Machine-learning estimates for known or invented materials

Compound	Symmetry	Theory	Plasma frequency [eV]
MoPt9Al2	P4/mmm	ML-r2SCAN	2.82
Ge1 Ru1 V2	P21/m	ML-r2SCAN	3.15
Mg4NiPt2	R-3m	ML-r2SCAN	4.79
Mn11 Pd21	Pmmm	ML-r2SCAN	3.47
La3Y3Ga4Ni9Pt11	Amm2	ML-r2SCAN	2.66
Co15 In2 Ir2 Mg1	P4/mmm	ML-r2SCAN	4.27
Cr15 Si10 Sr1 V3 Y3	P-4m2	ML-r2SCAN	1.95
Ba1 Pt2 Sb2	P21/m	ML-r2SCAN	3.95
Mn5Co3	Cmmm	ML-r2SCAN	2.93
Ba2Pt3AgBi4	P-4m2	ML-r²SCAN+rVV10	3.76
Co2 La3 Sn7	Cmmm	ML-r2SCAN	2.88
Al4 La1 Ni1 Pd2	P3m1	ML-r2SCAN	4.72
Al8 N3 O1	C2/m	ML-r2SCAN	4.36
Ba5Mg4In	P4/mmm	ML-r2SCAN	3.22
La2 Pd4 Si1 Sn3	P-4m2	ML-r2SCAN	4.51
BaAu6Sb2	P4/mmm	ML-r2SCAN	4.56